Properties predicted by machine learning for materials that may not exist (not first-principles results).

Ta2Nb3Ge in P63/mmc, (10-10) surface / ML-r2SCAN / surface energy: 2.14 J/m2
CaNb2Ir2 in No. 139, (103) slab / ML-r²SCAN+rVV10 / surface energy: 2.02 J/m2